Machine-learning estimates, not calculations

crystal & theory & remark & work of separation [J/m^2] \\
\hline
Cmcm VB(010) on I4/mmm Bi2O2Te(103) & estimated r²SCAN+rVV10 & this method failed a lab check: work of separation & 3 \\